Within ML-DFT-HSE06, trigonal potassium metagermanate (No. 147) is found to have an estimated least direct gap with spin-orbit coupling of 5.15 eV.

Within ML-DFT-r2SCAN, trigonal AcZnIO$_6$ (No. 149) is found to have an estimated least direct gap with spin-orbit coupling of 2.95 eV.

Within ML-DFT-HSE06, monoclinic CuAgSb$_2$Se$_2$S$_2$ (No. 3) is found to have an estimated least direct gap with spin-orbit coupling of 1.42 eV.

Within ML-r2SCAN+rVV10, triclinic Li$_9$TeSe$_6$IBr$_{18}$ (No. 2) is found to have an estimated least direct gap with spin-orbit coupling of 1.75 eV.

monoclinic RbSbLa$_2$O$_6$ (No. 9) was studied in ML-DFT-HSE06, where its estimated least direct gap with spin-orbit coupling equals 5.11 eV.

Within ML-r2SCAN+rVV10, Rb2PtI3Cl (Amm2) is found to have an estimated least direct gap with spin-orbit coupling of 1.32 eV.

tetragonal Al$_2$PoS$_4$ (No. 87) was studied in ML-r2SCAN+rVV10, where its estimated least direct gap with spin-orbit coupling equals 2.10 eV.

Within ML-DFT-r2SCAN, Ba3SeO6 (R-3) is found to have an estimated least direct gap with spin-orbit coupling of 3.61 eV.

trigonal NaBiTeO$_6$ (No. 149) was studied in ML-DFT-HSE06, where its estimated least direct gap with spin-orbit coupling equals 3.07 eV.

Within ML-DFT-HSE06, hexagonal K$_2$TcH$_9$ (No. 189) is found to have an estimated least direct gap with spin-orbit coupling of 6.18 eV.

Within ML-DFT-HSE06, CsSbO3 (Pn-3) is found to have an estimated least direct gap with spin-orbit coupling of 3.68 eV.

Within ML-DFT-HSE06, monoclinic CaGaSbO$_5$ (No. 15) is found to have an estimated least direct gap with spin-orbit coupling of 4.41 eV.

orthorhombic YGaSe$_3$ (No. 40) was studied in ML-DFT-HSE06, where its estimated least direct gap with spin-orbit coupling equals 2.17 eV.

Within ML-DFT-HSE06, hexagonal K$_4$Rb$_2$Na$_2$LiSb$_3$ (No. 194) is found to have an estimated least direct gap with spin-orbit coupling of 1.08 eV.

cubic hafnium tungstate was studied in ML-DFT-HSE06, where its estimated least direct gap with spin-orbit coupling equals 5.48 eV.

Within ML-DFT-r2SCAN, tetragonal TmIn$_2$O$_4$I (No. 123) (remark: 4f levels left out) is found to have an estimated least direct gap with spin-orbit coupling of 1.66 eV.

Within ML-r2SCAN+rVV10, orthorhombic antimony trisulfide (No. 43) is found to have an estimated least direct gap with spin-orbit coupling of 0.83 eV.

Na3InSb2 (Ibam) was studied in ML-DFT-HSE06, where its estimated least direct gap with spin-orbit coupling equals 0.79 eV.

monoclinic EuCl$_2$·2H$_2$O (No. 15) was studied in ML-r2SCAN+rVV10, where its estimated least direct gap with spin-orbit coupling equals 0.93 eV.

Within ML-DFT-r2SCAN, orthorhombic Y$_2$TiNb$_2$O$_{12}$ (No. 55) is found to have an estimated least direct gap with spin-orbit coupling of 2.39 eV.

Within ML-DFT-r2SCAN, triclinic Sb$_2$Te$_4$O$_{13}$ (No. 2) is found to have an estimated least direct gap with spin-orbit coupling of 3.59 eV.

Within ML-DFT-HSE06, orthorhombic MgNi$_3$O$_6$ (No. 65) is found to have an estimated least direct gap with spin-orbit coupling of 1.70 eV.

monoclinic sodium bismuth titanate (No. 15) was studied in ML-DFT-r2SCAN, where its estimated least direct gap with spin-orbit coupling equals 3.40 eV.

rhombohedral KLaTeS (No. 160) was studied in ML-r2SCAN+rVV10, where its estimated least direct gap with spin-orbit coupling equals 2.25 eV.

Within ML-DFT-HSE06, BiCdTe2Br (Pnma) is found to have an estimated least direct gap with spin-orbit coupling of 1.31 eV.

Within ML-DFT-HSE06, rhombohedral Ba$_6$H$_8$S (No. 148) is found to have an estimated least direct gap with spin-orbit coupling of 1.32 eV.

triclinic F$_2$Mo$_3$O$_8$(TeO$_3$)$_2$ (No. 2) was studied in ML-DFT-r2SCAN, where its estimated least direct gap with spin-orbit coupling equals 2.74 eV.

Within ML-r2SCAN+rVV10, monoclinic O$_{13}$SbAs$_2$H$_{11}$Br$_2$ (No. 8) is found to have an estimated least direct gap with spin-orbit coupling of 3.39 eV.

Within ML-DFT-r2SCAN, Bi6Te12CO35 (C222) is found to have an estimated least direct gap with spin-orbit coupling of 2.91 eV.

monoclinic Sr$_2$La$_3$PaP$_6$ (No. 12) was studied in ML-DFT-HSE06, where its estimated least direct gap with spin-orbit coupling equals 0.84 eV.

rhombohedral DyLaCd$_2$O$_6$ (No. 146) was studied in ML-DFT-r2SCAN (remark: 4f levels left out), where its estimated least direct gap with spin-orbit coupling equals 1.43 eV.

orthorhombic BiCo$_2$O$_2$(PO$_4$) (No. 36) was studied in ML-DFT-r2SCAN, where its estimated least direct gap with spin-orbit coupling equals 1.99 eV.